{"formula": "rhombohedral NaY3O6", "sg": "R3", "xc": "ML-vdW-DF-cx", "E_form [eV/atom]": -3.0}
{"formula": "tetragonal MnAlAs2", "sg": "I-42d", "xc": "ML-r2SCAN", "E_form [eV/atom]": -0.4}
{"formula": "YMgNiIn", "sg": "Fmm2", "xc": "ML-r2SCAN", "E_form [eV/atom]": -0.4}
{"formula": "orthorhombic HgUO4", "sg": "Cmmm", "case": "temperature: 300 K", "xc": "ML-r2SCAN", "isotopically pure lattice thermal conductivity [W/(m·K)]": 6}
{"formula": "hexagonal Ba2RhTaO6", "sg": "P63/mmc", "xc": "ML-r2SCAN and HSE06", "high-frequency relative permittivity": 5.0}
{"formula": "PbSnxTi1−xO3 (x = 0.75)/Sr0.5Ca0.5Sn0.25Ti0.75O3 heterojunction, strained to SrTiO3 (001)", "xc": "an ML model of a dielectric-dependent hybrid with spin–orbit coupling", "remark": "this method failed a lab check", "conduction band discontinuity ΔE_c (positive if higher in Sr0.5Ca0.5Sn0.25Ti0.75O3) [eV]": -0.2}
{"formula": "monoclinic Ba8In8O19", "sg": "Cm", "case": "point defect N_O", "xc": "ML-HSE06", "remark": "further charges may be stable", "(0/-) charge transition level above the VBM [eV]": 1.3}
{"formula": "O8H4F3N", "sg": "P21/c", "case": "H vacancy", "xc": "ML-r2SCAN+rVV10 with HSE06 band edges", "remark": "further charges may be stable", "(0/-) charge transition level above the VBM [eV]": 3.1}
{"formula": "a-As59Sb32Ge9", "xc": "ML-r2SCAN+rVV10", "remark": "a learned potential made the glass", "gravimetric density [g/cm^3]": 5.5}
{"formula": "orthorhombic Ca28MgTe8Ir14", "sg": "Pban", "xc": "ML-r2SCAN+rVV10", "K_0 [GPa]": 55}
{"formula": "amorphous Y0.7Nb0.3O1.8 on InSb", "xc": "ML-r2SCAN with hybrid band edges", "remark": "a learned potential made the glass; this method failed a lab check", "conduction band discontinuity ΔE_c (positive if higher in Y0.7Nb0.3O1.8) [eV]": 2.6}
{"formula": "cubic CoB2", "sg": "Fm-3m", "xc": "ML-r2SCAN, quasi-harmonic to first order", "α_V/3 at 300 K (r2SCAN) [ppm/°C]": 7}
{"formula": "monoclinic Ag5BiO4", "sg": "P21/c", "xc": "ML-DD-r2SCANH with spin-orbit coupling", "predicted E_g [eV]": 2.4}
{"formula": "amorphous Hf56Mg33Zr11 oxynitride with 32% N", "xc": "ML-r2SCAN", "remark": "a learned potential made the glass", "static dielectric constant": 20}
{"formula": "Fm-3m PbSe(100) on a Pnnm RuAs2(010) substrate", "xc": "ML-r2SCAN+rVV10", "remark": "this method failed a lab check", "work of interfacial separation [J m⁻²]": 0.7}
{"formula": "a-Ge52Sb25Se23", "xc": "ML-r2SCAN+rVV10", "remark": "a learned potential made the glass", "formation energy per atom (E_form) [eV/atom]": 0.0}